Estimated by a model fitted to DFT

Compound & Functional & W_sep [J/m^2] \\
\hline
hexagonal BN(0001)/cubic AlP(111)B & ML-predicted r2SCAN+rVV10 & 0.27 \\
hexagonal Nb3S4(10-10)/hexagonal LaZn5(10-10) & ML-predicted r2SCAN+rVV10 & 1.63 \\